La3YO6 (R-3), Y on La's site | ML-r2SCAN with HSE06 band edges (remark: further charges may be stable) | transition level above valence band (0/-1) 5.32 eV
hexagonal Ba3(BO3)As (P63/mmc), carbon substitutional on arsenic (C_As) | ML-HSE06 (remark: further charges may be stable) | transition level above valence band (0/-1) 1.36 eV
orthorhombic Sr3GeS4 (Pmmm), lithium substitutional on strontium (Li_Sr) | ML-HSE06 (remark: further charges may be stable) | transition level above valence band (0/-1) 0.18 eV
orthorhombic Sr3In2P4 (Pnnm), chromium substitutional on indium (Cr_In) | ML-r2SCAN+rVV10 with HSE06 band edges (remark: further charges may be stable) | transition level above valence band (0/-1) 0.84 eV
K2ZnGeSe4 (I-42m), C on Se's site | ML-r2SCAN with HSE06 band edges (remark: further charges may be stable) | transition level above valence band (0/-1) 1.64 eV
triclinic manganese tetraphosphide (MnP4) (P-1), carbon substitutional on phosphorus (C_P) | ML-r2SCAN with HSE06 band edges (remark: further charges may be stable) | transition level above valence band (0/-1) 0.54 eV
tetragonal Al2SiTe (I-42d), zinc substitutional on aluminum (Zn_Al) | ML-HSE06 (remark: further charges may be stable) | transition level above valence band (0/-1) 0.27 eV
monoclinic B4N (Cm), vacant boron site (Va_B) | ML-r2SCAN with HSE06 band edges (remark: further charges may be stable) | transition level above valence band (0/-1) 1.11 eV